Neural-network predictions (not first-principles results).

ML-r2SCAN and HSE06 predicts that RbTa(PO4)2 in P-3 has an ionic permittivity of 6.1. ML-r2SCAN meta-GGA predicts that BeTa2SiO8 in I-4m2, tetragonal has an ionic permittivity of 15.8. ML-r2SCAN and HSE06 gives Cs2Rb2RhO4 in C2/m an ionic permittivity of 5.6. ML-r2SCAN meta-GGA gives TlRhSe2 in R-3m, rhombohedral an ionic permittivity of 7.2. ML-r2SCAN and HSE06 gives Al2Ag4SnGeO8 in C2/c an ionic permittivity of 5.6. ML-r2SCAN meta-GGA predicts that KY3Cr2O8(OH)6 in R-3m, rhombohedral has an ionic permittivity of 5.4. ML-r2SCAN+U and HSE06 gives FeSb2O6 in P42/mnm, tetragonal an ionic permittivity of 7.0. ML-r2SCAN meta-GGA predicts that Ag3AuS2 in R32, rhombohedral has an ionic permittivity of 4.07. ML-r2SCAN and r2SCAN+rVV10 predicts that Tl2LiScCl6 in I4/mmm, tetragonal has an ionic permittivity of 15.9. ML-r2SCAN meta-GGA predicts that Na3VO4 in I-42m, tetragonal has an ionic permittivity of 2.75. ML-r2SCAN and r2SCAN+rVV10 predicts that KSnAs in P63mc has an ionic permittivity of 2.37. ML-r2SCAN+U+rVV10 and HSE06 gives Cs3Mo2Cl9 in P63/mmc, hexagonal an ionic permittivity of 2.21. ML-r2SCAN meta-GGA predicts that SeNaO2 in C2/m, monoclinic has an ionic permittivity of 3.63. ML-r2SCAN meta-GGA gives Zn7Cd3Ag2GeS13 in P-1 an ionic permittivity of 3.69. ML-r2SCAN meta-GGA predicts that C11H8Br3O7Re in P-1, triclinic has an ionic permittivity of 1.35. ML-r2SCAN and r2SCAN+rVV10 predicts that Hg4InGa7O16 in Pmc21, orthorhombic has an ionic permittivity of 9.3. ML-r2SCAN and HSE06 predicts that Cu3Si2Ni3Ge4O18 in C2/c, monoclinic has an ionic permittivity of 4.46. ML-r2SCAN meta-GGA gives Al16Hg3P12Se3S6 in P-1, triclinic an ionic permittivity of 3.62. ML-r2SCAN and r2SCAN+rVV10 predicts that CsScTe2 in R-3m has an ionic permittivity of 7.4. ML-r2SCAN and r2SCAN+rVV10 gives AgAlSiSe4 in I-4 an ionic permittivity of 2.15. ML-r2SCAN and r2SCAN+rVV10 predicts that Cs3Rb9Bi4S12 in C2/m, monoclinic has an ionic permittivity of 4.9. ML-r2SCAN meta-GGA predicts that Cs2Cr2O7 in C2/c, monoclinic has an ionic permittivity of 3.38. ML-r2SCAN and r2SCAN+rVV10 gives C10H8N6Se2Zn in Cmce an ionic permittivity of 1.26. ML-r2SCAN meta-GGA gives Rb2NaYF6 in I4/m an ionic permittivity of 6.3.